At the ML-HSE06 level, zirconium molybdate (ZrMo2O8) (space group No. 146) shows a G-modulus of 22.6 GPa.